Neither calculated nor measured, every value below is a machine-learned model's estimate of what the named method would find. Some random noise has been added.

System: one C atom in an interstitial position paired with an extra Sc atom between lattice sites at nearest-neighbour distance in 4H-SiC (remark: all defects neutral); functional: ML-predicted HSE06; pairwise binding energy: 2.7 eV.
Within ML-predicted HSE06, the pair stabilization energy (energy saved by combining two neutral defects into a neutral complex) for a complex of the Na interstitial and interstitial O at nearest-neighbour separation in ZnSe comes to about 1.9 eV.
With ML-predicted HSE06, the binding energy (neutral pair relative to its separate neutral parts, positive if bound) for the first-neighbour pair formed by a single Al vacancy and the Te_O substitutional defect in α-Al2O3 is 7.4 eV.
The value we adopt for the ML-predicted HSE06 pair binding strength (energy by which the neutral pair lies below its separate neutral constituents) of a vacancy on the Si sublattice paired with Ag substituting for N at nearest-neighbour distance in Si2N2O is 7.0 eV.
The ML-predicted HSE06 result for the defect-defect binding energy of substitutional Nb on the Be site with Cu at a site normally held by Be as its nearest neighbour in wurtzite BeO (remark: all defects neutral) is 7.39 eV.
Modelling wurtzite AlN with O on the N sublattice sitting right next to one Ta atom in place of a host Al atom with ML-predicted HSE06, one finds that the association energy (energy released on pairing, with all species neutral) is 0.6 eV.
